These calculated values have been blurred a little, so none is exact

Compound & Case & Functional & Remark & Transition level above valence band (0/-1) [eV] \\
\hline
monoclinic HfO2 & S substituting for O directly beside Nb substituting for Hf & approximate HSE06 & a level of Nb_Hf–S_O may be missing & 4.48 \\